| Crystal | Space group | Method | Reflectivity for light of wavelength 633 nm [%] |
|---|---|---|---|
| cubic Ca-Y-Pd compound CaYPd4 | F-43m | ML-DFT-r2SCAN | 59 |
| orthorhombic Nd-Co-Al compound Nd2Co2Al | Immm | ML-DFT-r2SCAN | 58 |
| cubic Ca-Ni compound Ca2Ni3 | P4332 | ML-DFT-r2SCAN | 56 |
| hexagonal Sr-Cu-Sn compound Sr3Cu8Sn4 | P63mc | ML-DFT-r2SCAN | 57 |
| Ca2In8Al | F222 | ML-DFT-r2SCAN | 81 |
| BaAuIn2Ge | I4mm | ML-DFT-r2SCAN | 57 |
| hexagonal Mg-Au-Zn compound MgAuZn2 | P63mc | ML-DFT-r2SCAN | 60 |
| tetragonal Ti-W-Mn compound Ti2WMn | P4/mmm | ML-DFT-r2SCAN | 56 |
| monoclinic Sr-Ir-Zn compound Sr2Ir2Zn | C2/c | ML-DFT-r2SCAN | 46 |
| CrPt2Au6 | P2/m | ML-DFT-r2SCAN | 64 |
| tetragonal copper zinc selenide (Cu4Zn8Se) | I4/mmm | ML-DFT-r2SCAN | 70 |
| Sc4NiPd3Pt | C2/c | ML-DFT-r2SCAN | 51 |